Learned estimates of DFT results for real and hypothetical materials

The interchange of one Ti atom and one Ra atom in Ra4TiO6 (No. 167) (charge: 0) was studied in ML-r²SCAN, where its formation energy of a close antisite pair equals 3.49 eV. The interchange of one Al atom and one Hf atom in Hf35Sc5Al28Ru (No. 193) (charge: 0) was studied in ML-r²SCAN, where its formation energy of a close antisite pair equals 0.90 eV. The interchange of one Ni atom and one Sn atom in TiNi2Sn2 (No. 139) (charge: 0) was studied in ML-r²SCAN, where its formation energy of a close antisite pair equals 1.87 eV. The interchange of one Cs atom and one Sc atom in CsSc5S8 (No. 111) (charge: 0) was studied in ML-r²SCAN+rVV10, where its formation energy of a close antisite pair equals 3.47 eV. Pt and Zn on each other's sites in Ac6Zn6Cu10Pt5 (P2/m) (charge: 0) was studied in ML-r²SCAN, where its formation energy of a close antisite pair equals 0.40 eV. Cd and Ru on each other's sites in RuBe3Cd4Sn8P16 (I-4) (charge: 0) was studied in ML-r²SCAN, where its formation energy of a close antisite pair equals 0.54 eV. N and S on each other's sites in Mg(SCN)2 (C2/c) (charge: 0) was studied in ML-r²SCAN, where its formation energy of a close antisite pair equals 1.04 eV. Within ML-r²SCAN, the interchange of one W atom and one Y atom in Y2W4O15 (No. 14) (charge: 0) is found to have a formation energy of a close antisite pair of 4.95 eV. Within ML-r²SCAN, the interchange of one F atom and one O atom in YOF (No. 129) (charge: 0) is found to have a formation energy of a close antisite pair of 0.37 eV. The interchange of one Fe atom and one Mg atom in MgFeGe (No. 189) (charge: 0) was studied in ML-r²SCAN, where its formation energy of a close antisite pair equals 1.12 eV. Within ML-r²SCAN, the interchange of one Cd atom and one Ho atom in HoCd2 (No. 191) (charge: 0) is found to have a formation energy of a close antisite pair of 1.75 eV. Mn and Pd on each other's sites in MnPd6Zn (I-4m2) (charge: 0) was studied in ML-r²SCAN, where its formation energy of a close antisite pair equals 0.02 eV. The interchange of one Au atom and one Zn atom in Sr2Au3ZnAl4 (No. 115) (charge: 0) was studied in ML-r²SCAN, where its formation energy of a close antisite pair equals -0.15 eV. Sr and Cd on each other's sites in Sr2Cd2P3 (C2/m) (charge: 0) was studied in ML-r²SCAN+rVV10, where its formation energy of a close antisite pair equals 2.06 eV. Ni and Ca on each other's sites in Ca3Ni5 (Cmcm) (charge: 0) was studied in ML-r²SCAN, where its formation energy of a close antisite pair equals 2.45 eV. Within ML-r²SCAN, the interchange of one Nb atom and one O atom in Ra3Nb4O13 (No. 164) (charge: 0) is found to have a formation energy of a close antisite pair of 8.27 eV.